Estimated by a model fitted to DFT

zinc-blende InP, Na on the In site next to an extra, interstitial H atom | surrogate HSE06 (remark: shallow levels aren't counted) | ε(0/-1) − E_V: 0.13 eV
monoclinic HfO2, one Ba atom in place of a host Hf atom next to the P_O substitutional defect | surrogate HSE06 | pair binding energy at total charge -1: 1.73 eV